{"formula": "orthorhombic KO4H4F", "sg": "Pbca, no. 61", "xc": "ML-r2SCAN meta-GGA", "formation energy per atom [eV/atom]": -1.20}
{"formula": "Al dissolved in W at 600 K", "xc": "ML-r2SCAN meta-GGA", "ΔG_seg at grain boundaries [eV]": -0.56}
{"formula": "Al-B-La-O glass (cation ratio Al:B:La = 71:16:13)", "xc": "ML-r2SCAN+rVV10", "remark": "a learned potential made the glass", "Young's modulus E [GPa]": 116}
{"formula": "Sr (001) in contact with spinel-structured ZnAl2O4 (001)", "xc": "ML-r2SCAN+rVV10", "remark": "this method failed a lab check", "interfacial work of separation [J m-2]": 1.12}
{"formula": "orthorhombic GaIn2Pd8(110)", "sg": "Immm, no. 71", "xc": "ML-r2SCAN meta-GGA", "surface energy per unit area [J m-2]": 1.38}
{"formula": "InAlAs2 (001) covered by Nb3Te4", "xc": "ML-r2SCAN meta-GGA", "areal energy density of the interface [J m-2]": 0.69}
{"formula": "K2Cd(CO3)2", "sg": "R-3m", "xc": "ML-r2SCAN meta-GGA", "hole effective mass [m_e]": 2.34}
{"formula": "crystalline W3Nb on amorphous Al2O3", "xc": "ML-r2SCAN meta-GGA", "remark": "a learned potential made the glass", "W_sep (unrelaxed) [J m-2]": 2.69}